Task: estimate the ML-r²SCAN result for ordered Cs0.5Na3.5Br [#123].
Answer: predicted VBM–CBM gap 0.0 eV

Q: What does ML-r2SCAN+rVV10 give for Sr2In6Ag2Bi4As7 [#160]?
A: The predicted VBM–CBM gap is 0.0 eV.